Compound	Symmetry	Case	Theory	Remark	Result
P63/mmc Re(0001) on F-43m SiC(110)	-	-	ML-r²SCAN+rVV10	this method failed a lab check	W_sep 4.15 J/m²
Ca3TeO6(01-12) surface	R-3	-	ML-r²SCAN+rVV10	-	ionization energy 4.87 eV
GeHf3O8	P-4m2	-	an ML model of a calculation of effective masses (r²SCAN on HSE06's structure, without spin-orbit coupling)	-	mean hole effective mass mh* 2.89 m0
cubic LaS (100) on top of hexagonal Be (0001)	-	-	ML-r²SCAN+rVV10	this method failed a lab check	W_sep 1.74 J/m²
NbW on a-Al2O3	-	-	ML-r2SCAN	a learned potential made the glass; this method failed a lab check	effective work function (EWF) 3.90 eV
SiAsTe3	R-3	P_Te center, growth conditions giving the lowest defect formation energy	ML-r²SCAN+rVV10 with HSE06 band edges	further charges may be stable	formation energy for EF in the middle of the band gap 0.40 eV
ZnxCd1−xS (x = 0.1875)/In0.875Ga0.125As0.5P0.5 interface, pseudomorphic on In0.125Ga0.875As(001)	-	-	ML-HSE06 with spin–orbit coupling	this method failed a lab check	Ev(Zn0.1875Cd0.8125S) - Ev(In0.875Ga0.125As0.5P0.5) -1.33 eV
Co3Cu5Be2 intermetallic	Amm2	(001) face	ML-r2SCAN	-	vacuum work function 4.61 eV